Calculated results with some random noise added

Task: estimate the approximate HSE06 result for substitutional Nb on the W sublattice beside Cl in place of one S atom in tungstenite (WS2) (space group P63/mmc).
Answer: complex binding energy with E_F at the valence band's top 0.71 eV

Task: estimate the approximate HSE06 result for substitutional B on the Si site immediately neighbouring one As atom in place of a host Si atom in diamond cubic Si.
Answer: binding energy (positive if they attract) (Fermi level at the conduction band's bottom) 0.62 eV

Task: estimate the approximate HSE06 result for a V_Mo vacancy paired with a vacant Mo site in bulk 2H-MoS2 (remark: v_Mo–v_Mo(-3) may not be converged; v_Mo–v_Mo can rearrange into a lower defect).
Answer: energy released by the reaction v_Mo(-2) + v_Mo(-1) → v_Mo–v_Mo(-3) 1.97 eV

Q: What does approximate HSE06 give for the nearest-neighbour configuration of the O_i defect and the O interstitial in monoclinic HfO2?
A: The fixed-charge binding energy for O_i(0) + O_i(+1) → O_i–O_i(+1) is 0.28 eV.